WSSe monolayer (S side down) on a HfSiS electrode | ML-r2SCAN+rVV10 with HSE06 band edges (remark: this method failed a lab check) | electron injection barrier 0.79 eV
GaS monolayer on a PdBi2 electrode | ML-r2SCAN+rVV10 with HSE06 band edges (remark: this method failed a lab check) | electron injection barrier 0.38 eV
Bi2Te3 monolayer on a NiAl(110) electrode | ML-r2SCAN+rVV10 with HSE06 band edges (remark: this method failed a lab check) | electron injection barrier -0.73 eV
α-In2Se3 monolayer (octahedral In down) on a NiSi2(111) electrode | ML-r2SCAN+rVV10 with HSE06 band edges (remark: this method failed a lab check) | electron injection barrier -0.44 eV